Machine-learning estimates, not calculations

{"compound": "B4 zinc oxide", "system": "Ni(i)–F(i) center", "method": "surrogate HSE06", "association energy for F(i)^- + Ni(i)^+ → (F(i)-Ni(i))^0 (> 0 is attractive) [eV]": 0.8}
{"compound": "diamond (carbon)", "system": "H(i)–Be(i) center", "method": "ML-HSE06", "association energy for Be(i)^0 + H(i)^0 → (Be(i)-H(i))^0 (> 0 is attractive) [eV]": 2.39}
{"compound": "beta-gallium oxide", "system": "C(i)–C(O) center", "method": "ML-HSE06", "association energy for C(O)^4+ + C(i)^2+ → (C(O)-C(i))^6+ (> 0 is attractive) [eV]": -1.7}
{"compound": "ferroelectric orthorhombic hafnium oxide", "system": "W(Hf)–C(Hf) center", "method": "ML-predicted HSE06", "association energy for C(Hf)^0 + W(Hf)^2+ → (C(Hf)-W(Hf))^2+ (> 0 is attractive) [eV]": 1.08}
{"compound": "diamond-cubic Ge", "space_group": "Fd-3m", "system": "Si on Ge's site next to interstitial Cl", "method": "estimated HSE06", "association energy for Si(Ge)^0 + Cl(i)^+ → (Si(Ge)-Cl(i))^+ (> 0 is attractive) [eV]": 0.28}
{"compound": "2H-tungsten disulfide", "space_group": "No. 194", "system": "complex formed by a vanadium interstitial defect and W on the S site", "method": "ML-predicted HSE06", "association energy for W(S)^- + vanadium(i)^+ → (W(S)-vanadium(i))^0 (> 0 is attractive) [eV]": 1.12}
{"compound": "3C-silicon carbide", "system": "Te(C)–As(C) center", "method": "ML-estimated HSE06", "association energy for As(C)^+ + Te(C)^2+ → (As(C)-Te(C))^3+ (> 0 is attractive) [eV]": -1.01}
{"compound": "ceria (CeO2)", "space_group": "No. 225", "system": "Na(i)–Mn(i) center", "method": "ML-predicted HSE06", "association energy for neutral pair from neutral constituents (> 0 is attractive) [eV]": 0.65}